Estimates from a network trained on simulations:

At the ML-r2SCAN+rVV10 level, a-SnO₂–GeO₂–In₂O₃ (76.3 mol% SnO₂, 20.6 mol% GeO₂, 3.1 mol% In₂O₃) (remark: a learned potential made the glass) shows a Young modulus of 114 GPa.
According to ML-r2SCAN+rVV10, a-Ta₂O₅–SrO–La₂O₃–Al₂O₃ (25.8 mol% Ta₂O₅, 43.8 mol% SrO, 19.5 mol% La₂O₃, 10.9 mol% Al₂O₃) (remark: a learned potential made the glass) has a Young modulus of 77 GPa.
At the ML-r2SCAN+rVV10 level, amorphous Ge27In8Te65 (remark: a learned potential made the glass) shows a Young modulus of 23.6 GPa.
At the ML-r2SCAN meta-GGA level, Zn₇₆In₁₆La₈ amorphous alloy (at.%) (remark: a learned potential made the glass; the modulus is about 15% above a fully relaxed glass's) shows a Young modulus of 61 GPa.
At the ML-r2SCAN+rVV10 level, a-W₄₉Mg₂₃Sn₁₃Se₁₅ (at.%) (remark: a learned potential made the glass) shows a Young modulus of 91 GPa.
At the ML-r2SCAN+rVV10 level, a-Sc₄₂B₄₇N₁₁ (at.%, ρ = 2.450 g/cm³) (remark: a learned potential made the glass) shows a Young modulus of 189 GPa.
At the ML-r2SCAN+rVV10 level, a-Si₀.₇₂Ca₀.₂₈O₀.₁₉N₁.₀₂ (remark: a learned potential made the glass) shows a Young modulus of 162 GPa.
According to ML-r2SCAN+rVV10, a-Ta₂O₅–TiO₂–La₂O₃ (40.9 mol% Ta₂O₅, 42.5 mol% TiO₂, 16.5 mol% La₂O₃) (remark: a learned potential made the glass) has a Young modulus of 94 GPa.
According to ML-r2SCAN+rVV10, a-H₂₁N₂₅Si₅₄ (ρ = 2.263 g/cm³) (remark: a learned potential made the glass) has a Young modulus of 110 GPa.
According to ML-r2SCAN+rVV10, a-Al₂O₃–SiO₂–B₂O₃–SrO (30.9 mol% Al₂O₃, 33.1 mol% SiO₂, 12.9 mol% B₂O₃, 23 mol% SrO) (remark: a learned potential made the glass) has a Young modulus of 73 GPa.
At the ML-r2SCAN meta-GGA level, a-Ca₂₀Ge₇₇B₃ (at.%) (remark: a learned potential made the glass; the modulus is about 15% above a fully relaxed glass's) shows a Young modulus of 63 GPa.
At the ML-r2SCAN+rVV10 level, a-Ge₁₀Si₆₃As₉Sb₁₈ (at.%) (remark: a learned potential made the glass) shows a Young modulus of 74 GPa.